- Ce2PbC2 (space group C2/c): ML-r²SCAN predicted bandgap 0.00 eV
- Ca2CuGa9 (space group P63/mmc, No. 194): ML-r²SCAN predicted bandgap 0.00 eV